Surrogate-model predictions

formula & symmetry & case & functional & remark & result \\
\hline
CdTe (cadmium telluride) & - & Si–F complex (Si$_{Cd}$–F$_{Te}$) & ML-predicted HSE06 & shallow levels aren't counted & trap depth E$_{c}$ − E$_{t}$ (+/-) 0.06 eV \\
3C-SiC & F-43m & Cl on C's site next to Hf on C's site & ML-predicted HSE06 & shallow levels aren't counted & trap depth E$_{c}$ − E$_{t}$ (2+/+) 0.6 eV \\
theta-aluminum oxide & - & C–Be complex (C$_{O}$–Be$_{Al}$) & ML-HSE06 & shallow levels aren't counted & trap depth E$_{c}$ − E$_{t}$ (2-/3-) 1.07 eV \\
ferroelectric orthorhombic hafnia & - & Na–Re complex (Na$_{i}$–Re$_{Hf}$) & ML-estimated HSE06 & shallow levels aren't counted & trap depth E$_{c}$ − E$_{t}$ (0/-) 1.41 eV \\
2H-molybdenum disulphide & - & Y–Fe complex (Y$_{Mo}$–Fe$_{Mo}$) & surrogate HSE06 & shallow levels aren't counted & trap depth E$_{c}$ − E$_{t}$ (-/2-) 0.75 eV \\
Si (silicon) & - & In–Ag complex (In$_{Si}$–Ag$_{Si}$) & surrogate HSE06 & shallow levels aren't counted & trap depth E$_{c}$ − E$_{t}$ (+/0) 0.97 eV \\
GaN (gallium nitride) & - & Be–Ti complex (Be$_{i}$–Ti$_{Ga}$) & surrogate HSE06 & shallow levels aren't counted & trap depth E$_{c}$ − E$_{t}$ (2+/+) 0.32 eV \\
diamond (carbon) & - & substitutional Mn dopant complexed with a substitutional Si dopant & surrogate HSE06 & shallow levels aren't counted & trap depth E$_{c}$ − E$_{t}$ (+/0) 2.5 eV \\
AlN (aluminum nitride) & - & Mn–Hf complex (Mn$_{Al}$–Hf$_{Al}$) & estimated HSE06 & shallow levels aren't counted & trap depth E$_{c}$ − E$_{t}$ (+/0) 3.85 eV \\
monoclinic ZrO2 & P21/c & C on Zr's site next to interstitial C & ML-estimated HSE06 & shallow levels aren't counted & trap depth E$_{c}$ − E$_{t}$ (0/2-) 1.52 eV \\